The following values are all machine-learning estimates of the named functional's results, rather than calculations or measurements. Some random noise has been added.

For a system consisting of the complex formed when interstitial Pt joins a cluster of four Be substituted next to a vacancy in diamond-cubic Ge (Fd-3m) (remark: all defects neutral), the ML-HSE06 binding energy of the added interstitial is 3.32 eV.
The ML-HSE06 functional places the Eb for neutral pair from neutral constituents (> 0 is attractive) for interstitial Pd next to interstitial W in 4H-SiC (P63mc) at 2.79 eV.
According to ML-HSE06, the binding energy of the complex for neutral pair from neutral constituents (energy released on pairing) for a substitutional Ba impurity at the Si site adjacent to a substitutional Nb impurity at the Ge site (BaSi–NbGe) in zinc-blende Si$_{0.5}$Ge$_{0.5}$ (an ordered alloy) equals about 3.2 eV.
Entry for an extra Ag atom between lattice sites held at a vacancy decorated with one C on adjacent substitutional sites in diamond-cubic Ge (Fd$\bar{3}$m): ML-HSE06 interstitial binding energy (relative to the existing neutral cluster and a distant neutral interstitial, positive if bound) = 4.5 eV.
ML-HSE06 puts the pair binding energy (neutral defects, isolated defects minus complex) for Br on Ge's site next to interstitial Ta in diamond-cubic Ge (Fd-3m) at 2.6 eV.
